Values estimated by a neural network for possibly hypothetical materials (not calculations):

Calculations on the (221) face of ScMg (#221) with ML-r2SCAN+rVV10 yield a vacuum work function of 3.51 eV.